formula, space group, theory, hole effective mass mp* [m₀]
Rb2Pb(OH)6, "R-3, no. 148", ML-r²SCAN, 7
C6H5IN2O2, "P-1, no. 2", ML-r2SCAN+rVV10, 5
BaCsBSe3, C2/m, ML-r2SCAN+rVV10, 1.4
CuSe2O7, "C2/c, no. 15", ML-r2SCAN+U, 10